{"compound": "tetragonal La₂MgCrC", "space_group": "#123", "method": "ML-r2SCAN meta-GGA", "estimated VBM–CBM gap [eV]": 0.00}
{"compound": "orthorhombic Y₂TiPtSi₄", "space_group": "#35", "method": "ML-r2SCAN meta-GGA", "estimated VBM–CBM gap [eV]": 0.00}
{"compound": "triclinic Zn₃Ga₃Cu₃Ge₅TeS₁₈", "space_group": "#2", "method": "ML-r2SCAN+rVV10", "estimated VBM–CBM gap [eV]": 1.40}
{"compound": "orthorhombic YNi₂CuZn₂", "space_group": "#65", "method": "ML-r2SCAN meta-GGA", "estimated VBM–CBM gap [eV]": 0.00}